These calculated values have been blurred a little, so none is exact.

With the approximate r²SCAN+rVV10 with HSE06 band edges functional, the conduction band offset E<sub>c</sub>(AlOCl) − E<sub>c</sub>(SnO) for AlOCl on SnO works out to 0.79 eV.
Within approximate r2SCAN, the three-dimensional diffusion barrier (upper limit) for vacancy-assisted diffusion of substitutional C on O sites in tetragonal SnO<sub>2</sub> (P4<sub>2</sub>/mnm, rutile, net charge 0, unpaired electrons: 2) (remark: At the lowest form or the saddle a carrier is only weakly bound, and spreads over much of the supercell) comes to 3.02 eV.
Turning to the vacancy-Zr pair (Va<sub>O</sub>–Zr<sub>Sc</sub>) in cubic Sc<sub>2</sub>O<sub>3</sub> (Ia-3), the approximate r2SCAN lowest obtained energy ΔE<sub>min</sub> at 3.9 Å defect spacing and charge +3, measured from the closest-pair configuration amounts to -0.32 eV.
In the case of antifluorite sodium oxide (110) on top of B3 aluminum antimonide (110), the conduction band offset E<sub>c</sub>(Na<sub>2</sub>O) − E<sub>c</sub>(AlSb) from approximate r²SCAN+rVV10 with HSE06 band edges is 0.7 eV.
